{"compound": "Ni(001) on N-ended Ta2N(0001) (ε-Fe2N structure)", "method": "ML-r2SCAN+rVV10", "remark": "this method failed a lab check", "ideal work of separation [J/m²]": 3.11}